Surrogate-model predictions

| crystal | symmetry | system | functional | remark | result |
|---|---|---|---|---|---|
| Si2N2O | Cmc21 | Ti_Si-V_O complex | ML-predicted HSE06 | - | binding energy when E_F lies at mid-gap 0.85 eV |
| hafnon, HfSiO4 | - | C_Hf substitutional defect as a nearest neighbour of a single Sr atom replacing Si | surrogate HSE06 | shallow levels aren't counted | E(-4/-6) − E_VBM 6.83 eV |
| bixbyite Y2O3 | - | substitutional Na on the Y sublattice diffusing with a Y vacancy with charge -5 | surrogate r2SCAN | - | kinetic barrier to long-range diffusion 2.3 eV |
| Si | - | +2 state of Cu_i, diamond-cubic | estimated r2SCAN | - | migration barrier 0.29 eV |